Estimates from a network trained on simulations:

With ML-r2SCAN+D4, we obtain for the (0001) surface of InHf (R-3m) a vacuum work function of 4.27 eV. With ML-r2SCAN+rVV10, we obtain for the (001) Zn8Ag3Ca3 surface (Immm, no. 71) a vacuum work function of 3.37 eV. With ML-r2SCAN+rVV10, we obtain for the (0001) MnPt2 surface (P-3m1, no. 164) a vacuum work function of 5.17 eV. With ML-DFT-PBEsol, we obtain for the (001) TaSn2N2 surface (I4/mmm, no. 139) a vacuum work function of 4.29 eV.